Formula & Space group & Theory & Worst-axis ρ$_{0λ}$ [×10⁻¹⁶ Ω m²] \\
\hline
La-Cu-Ti compound La$_{3}$Cu$_{12}$Ti & P4/mmm, #123 & ML-r2SCAN & 30 \\